ML estimates (not calculations).

Crystal	Space group	Case	Method	Remark	Result
ZrGeO4	I41/a	O vacancy	ML-HSE06 hybrid DFT	further charges may be stable	(0/−) acceptor level above the valence band 5.16 eV
Ba₅Sr₁₀Ge₃Sb₆	C2, no. 5	-	ML-r2SCAN meta-GGA	without LO-TO splitting	highest Γ-point phonon frequency 161 cm^-1
Ba₂HfSi₂O₈(100) [P4bm] with a TiO₂(112) [I4₁/amd] overlayer	-	-	ML-r2SCAN+rVV10 with HSE06 band edges	-	valence-band offset (film minus the substrate) 0.56 eV
interface between Y₅Si₃ and AlP(110)	-	-	ML-r2SCAN with HSE06 band edges	this method failed a lab check	electron Schottky barrier 0.45 eV
Lu₂BeC₂	I4/mmm, no. 139	-	ML-r2SCAN meta-GGA	-	enthalpy of formation -0.44 eV atom⁻¹
amorphous HfO₂ with a crystalline W₃Sc metal gate, interfacial oxygen 2 nm⁻²	-	-	ML-r2SCAN meta-GGA	a learned potential made the glass	work per unit area to separate the interface without relaxation 3.74 J/m2
cubic V₃Sb(100) grown on cubic Y₂Ti₂O₇(100)	-	-	ML-r2SCAN+rVV10	this method failed a lab check	work of separation 2.06 J/m2
amorphous Ge32Sb44La24	-	-	ML-r2SCAN+rVV10	a learned potential made the glass	density (d) 6.14 g cm⁻³
bilayer Ta2PtS6	-	-	ML-r2SCAN+rVV10	this method failed a lab check	work of separation 0.342 J/m2
In₄Sr(CN₂)₄F₂	P2₁/c, no. 14	migration of the F vacancy, ion charge: -1, path: the easiest	ML-r2SCAN on a learned potential's paths	-	activation energy for migration 1.60 eV
interface between Sr₅Si₃ and GaN(0001̄)	-	-	ML-r2SCAN meta-GGA	-	energy per unit interface area 0.84 J/m2
AgSbP₂Se₆	P3̄1c, no. 163	point defect Br_Se, in the growth that favours it most	ML-r2SCAN+rVV10 with HSE06 band edges	further charges may be stable	ΔHf (EF = E_VBM + Eg/2) 1.11 eV
MnCuP₂	Pmc2₁, no. 26	-	ML-r2SCAN meta-GGA	-	plasma energy 2.58 eV
ScSiTe3	P-31m	interstitial Cu, in the growth that favours it most	ML-r2SCAN+rVV10 with HSE06 band edges	further charges may be stable	ΔHf (EF = E_VBM + Eg/2) 0.48 eV
MnCo₅Ge₃	P3m1, no. 156	-	ML-r2SCAN meta-GGA	-	plasma energy 3.56 eV
CaEu₃Ti₄O₁₂	Pm, no. 6	-	ML-r2SCAN+U	-	estimated band-gap energy 0.00 eV